Estimated by a model fitted to DFT

Within ML-estimated r2SCAN+rVV10, Fm-3m ScS(100) on Pnma Sb2Se3(101) (remark: this method failed a lab check: work of separation) is found to have a work of separation of 0.68 J/m2.
a Pb(001)/MoN(10−10) stack was studied in ML-estimated r2SCAN+rVV10 (remark: this method has passed no lab check, and failed one on pairs that react), where its work of separation equals 0.96 J/m2.
P4₂/mnm MoO₂(101) with a P6₂22 NbGe₂(0001) overlayer was studied in ML-estimated r2SCAN+rVV10, where its work of separation equals 2.12 J/m2.
Within ML-estimated r2SCAN+rVV10, P6₃/mmc Hf(10-11) with a Fd-3m Fe₃O₄(111) overlayer is found to have a work of separation of 3.37 J/m2.
a CuZn(110)/corundum-structured Ga₂O₃(11−20) stack was studied in ML-estimated r2SCAN+rVV10 (remark: this method failed a lab check: a work of adhesion's change between two substrates), where its work of separation equals 1.46 J/m2.
Within ML-estimated r2SCAN+rVV10, F-43m CdTe(100) with a P6₃/mmc Tl(10-11) overlayer (remark: this method failed a lab check: work of separation) is found to have a work of separation of 0.5 J/m2.
Pm-3m TmTl(110) with a P6₃/mcm Ta₅N₆(0001) overlayer was studied in ML-estimated r2SCAN+rVV10, where its work of separation equals 2.47 J/m2.
Within ML-estimated r2SCAN+rVV10, P6₃/mmc Ti₂GaN(10-10) with a Pnma Pd₃B(001) overlayer is found to have a work of separation of 2.38 J/m2.
P4/mmm TiAl(101) on P63/mcm Hf5Al3N(10-10) was studied in ML-estimated r2SCAN+rVV10, where its work of separation equals 3.12 J/m2.
Fm-3m NaBr(100) on Fm-3m Li2O(111) was studied in ML-estimated r2SCAN+rVV10, where its work of separation equals 0.25 J/m2.
Within ML-estimated r2SCAN+rVV10, R-3m B(11-20) with a Pm-3m YAg(110) overlayer (remark: this method failed a lab check: work of separation) is found to have a work of separation of 3.41 J/m2.
Within ML-estimated r2SCAN+rVV10, Fddd TiGe₂(010) with a Cmcm NiB(110) overlayer is found to have a work of separation of 2.62 J/m2.
a Sb(0001)/corundum-structured Ga₂O₃(11−20) stack was studied in ML-estimated r2SCAN+rVV10 (remark: this method failed a lab check: a work of adhesion's change between two substrates), where its work of separation equals 0.45 J/m2.
I4/mcm Ta₂Si(112) with a Pm-3m NdB₆(111) overlayer was studied in ML-estimated r2SCAN+rVV10, where its work of separation equals 3.3 J/m2.
P4/nmm LaOF(101) on Fm-3m Mg2Sn(111) was studied in ML-estimated r2SCAN+rVV10, where its work of separation equals 0.9 J/m2.
C2/c SrGa₄O₇(001) with a Cmcm Y₃Ge₄(001) overlayer was studied in ML-estimated r2SCAN+rVV10 (remark: this method failed a lab check: work of separation), where its work of separation equals 1.64 J/m2.